Properties predicted by machine learning (not first-principles results).

| crystal | symmetry | functional | imaginary part of the dielectric constant due to interband transitions at 2 eV |
|---|---|---|---|
| Ti5As4S | No. 148 | ML-r2SCAN | 15.2 |
| Mg4Zr2Zn | R-3m | ML-r2SCAN | 22.6 |
| SbVNb2 | No. 51 | ML-r2SCAN | 26.6 |
| In3Co4Pt2Se4 | No. 99 | ML-r2SCAN | 16.5 |